Neural-network predictions for materials that may not exist (not simulated directly):

[ML-r2SCAN] TlAlP2S7 (space group C2), 300 K: lattice thermal conductivity without isotope scattering = 0.6 W/m-K
[ML-r²SCAN+rVV10] In3PS3 (space group Pmn2_1), 300 K: lattice thermal conductivity without isotope scattering = 3 W/m-K
[ML-r2SCAN] CdAu2GeS4 (space group Pna2_1), 300 K: lattice thermal conductivity without isotope scattering = 1.1 W/m-K
[ML-r²SCAN+rVV10] IrTa3O9 (space group P6_322), 300 K: lattice thermal conductivity without isotope scattering = 6 W/m-K
[ML-r2SCAN] Rb2B2S7 (space group C2/c): isotope-pure κph at T = 300 K, averaged over directions (BTE, r2SCAN) = 1.0 W/m-K
[ML-r2SCAN] RbMgScS3 (space group Cmcm): isotope-pure κph at T = 300 K, averaged over directions (BTE, r2SCAN) = 2.5 W/m-K
[ML-r2SCAN] LiGaSi5As6 (space group P31m): isotope-pure κph at T = 300 K, averaged over directions (BTE, r2SCAN) = 11 W/m-K
[ML-r²SCAN+rVV10] InCrSe3 (space group Pnma), at 300 K: lattice thermal conductivity without isotope scattering = 6 W/m-K
[ML-r2SCAN] RbZn2(BO3)Cl2 (space group R32), 300 K: lattice thermal conductivity without isotope scattering = 1.0 W/m-K
[ML-r2SCAN] Ga2Cr3O12 (space group Ima2): isotope-pure κph at T = 300 K, averaged over directions (BTE, r2SCAN) = 1.1 W/m-K
[ML-r2SCAN] Y2Sc2Te7As8Se3 (space group P2_1), temperature: 300: isotope-pure κph at T = 300 K, averaged over directions (BTE, r2SCAN) = 0.9 W/m-K
[ML-r²SCAN+rVV10] RbKSc2O4 (space group Pbca), temperature: 300: isotope-pure κph at T = 300 K, averaged over directions (BTE, r2SCAN) = 3 W/m-K